Q: What does ML-r2SCAN give for orthorhombic Y3RhIr2SnIn2 (Amm2, #38)?
A: The reflectance trough wavelength is 620 nm.

Q: What does ML-r2SCAN give for tetragonal NaYCr2O8 (I-4m2, #119)?
A: The ΔE(VB1–VB2) is 0.039 eV.

Q: What does ML-r2SCAN give for rhombohedral ordered Ga0.5Al0.5As0.5P0.5 (R3m, #160)?
A: The sub-bandgap reflectance is 0.250.

Q: What does ML-r2SCAN give for cubic Ta4V8Si3S24 (F-43m, #216)?
A: The interband part of Im ε(ω) at a photon energy of 5 eV is 9.0.

Q: What does ML-r²SCAN+rVV10 give for Ca3Mg3Cu2Sn4S16 (Imm2)?
A: The widest phononic band gap is 8 cm⁻¹.

Q: What does ML-r2SCAN give for monoclinic PdGeSb4 (P21/c, #14)?
A: The predicted fundamental gap including spin–orbit effects is 0.00 eV.

Task: estimate the ML-r2SCAN result for BeTi4(AsO4)6 (R-3).
Answer: cohesive energy E_c 5.17 eV atom⁻¹

Q: What does ML-r2SCAN give for trigonal GaRhSO6 (P-31c, #163)?
A: The Debye temperature is 719 K.